Within ML-r2SCAN, La5Mg3Be2P5 (Pm) is found to have a min. plasma freq. of 1.01 eV.